Learned estimates of DFT results.

When amorphous GeO$_2$/Ta$_2$O$_5$-doped SnO$_2$ (10.4 mol% GeO$_2$ and 4.2 mol% Ta$_2$O$_5$) is calculated with ML-r2SCAN+rVV10 (remark: a learned potential made the glass), the dens. is 6.5 g/cc.
When platinum ditelluride monolayer contacted by palladium(111) is calculated with ML-r2SCAN+rVV10, the unrelaxed work of adhesion is 1.9 J m-2.
When Ni2Ga3 on BAs(110) is calculated with ML-r2SCAN, the specific interface energy γ$_i$ is 1.5 J m-2.
We ran ML-r2SCAN with HSE06 band edges on a N$_\text{i}$ center in CaAcAl$_3$O$_7$ in P2$_1$ (at the allowed chemical potentials that minimize its formation energy) (remark: further charges may be stable) and found that its formation energy ΔE$_f$ with the Fermi level at the center of the bandgap is 4.7 eV.
When Ti$_3$Cr$_2$O$_8$ in C2/m is calculated with ML-r2SCAN+U, the shear elastic modulus is 78 GPa.
We ran ML-r2SCAN on a (1 0 0) slab of CsKAg$_2$H$_4$ in I-42d and found that its IP is 4.1 eV.
When the Zr–Se exchange defect in Zr$_5$Se$_4$ in I4/m (charge: 0) is calculated with ML-r2SCAN, the total energy change on exchanging the positions of two nearby atoms is 4.0 eV.
When amorphous Hf$_{55}$H$_{23}$Nb$_{14}$La$_8$ (mass density 2.254 g cm⁻³) is calculated with ML-r2SCAN (remark: a learned potential made the glass), the static dielectric constant is 17.
We ran ML-HSE06 on the (121) surface of MgZnS2 in Pmc21 (from the bulk band edges) and found that its IP is 7.1 eV.
We ran ML-r2SCAN on Ba$_2$LuSi$_2$O$_2$Se$_4$F$_3$ in P4/mmm and found that its estimated energy gap is 2.5 eV.
We ran ML-HSE06 + SOC on the In$_{0.3125}$Ga$_{0.6875}$As$_{0.3125}$Sb$_{0.6875}$–Al$_{0.125}$Ga$_{0.875}$As$_{0.125}$Sb$_{0.875}$ heterointerface, strained to GaSb (110) (remark: this method failed a lab check) and found that its VBO (In$_{0.3125}$Ga$_{0.6875}$As$_{0.3125}$Sb$_{0.6875}$ relative to Al$_{0.125}$Ga$_{0.875}$As$_{0.125}$Sb$_{0.875}$) is 0.0 eV.
We ran ML-r2SCAN on a (0001) slab of sodium zinc antimonide in P-6m2 and found that its IP is 2.2 eV.
When Fm-3m NbN(100) on Fm-3m CaF2(111) is calculated with ML-r2SCAN+rVV10 (remark: this method failed a lab check), the work of separation is 0.7 J m-2.
We ran ML-r2SCAN on Na$_2$MgGaF$_7$ weberite and found that its estimated energy gap is 6.8 eV.
We ran ML-r2SCAN on a (1 0 1) slab of vanadium dioxychloride in Pnma and found that its IP is 8.4 eV.
We ran an ML model of the study of a defect (r2SCAN+rVV10, against HSE06's band edges) on Sb on Te's site in AgGaTe2 in I-42d (remark: further charges may be stable) and found that its E$_{form}$ (mid-gap Fermi level, growth conditions favoring the defect) is 0.5 eV.
We ran ML-r2SCAN+rVV10 on amorphous Zn45Sn29Zr19Ga7 oxide (remark: a learned potential made the glass) and found that its dens. is 5.9 g/cc.
We ran ML-HSE06 + SOC on the Al$_{0.8125}$Ga$_{0.1875}$As$_{0.25}$P$_{0.75}$–In$_{0.25}$Al$_{0.0625}$Ga$_{0.6875}$P heterointerface, strained to Al$_{0.1875}$Ga$_{0.8125}$P (110) (remark: this method failed a lab check) and found that its CBO (In$_{0.25}$Al$_{0.0625}$Ga$_{0.6875}$P relative to Al$_{0.8125}$Ga$_{0.1875}$As$_{0.25}$P$_{0.75}$) is 0.3 eV.
We ran ML-r2SCAN+rVV10 on SnSiO$_2$F$_4$ in P-1 and found that its estimated energy gap is 4.0 eV.
We ran ML-r2SCAN on amorphous Se$_{67}$S$_{17}$Ag$_{16}$ (remark: a learned potential made the glass) and found that its static dielectric constant is 15.
When Be8Cd4Se3S3O6 in P-1 is calculated with ML-r2SCAN, the hole eff. mass is 1.0 m_0.
When Ba4GaGe3 in Pmm2 is calculated with ML-r2SCAN, the plasma frequency ω$_p$ is 1.8 eV.
When NiPtS$_2$Br$_2$ in P-3m1 is calculated with ML-HSE06, the estimated energy gap is 1.8 eV.
We ran ML-r2SCAN+rVV10 on amorphous Sn$_{0.87}$Ga$_{0.09}$In$_{0.04}$O$_{1.935}$ (remark: a learned potential made the glass) and found that its formation energy per atom is -1.8 eV/atom.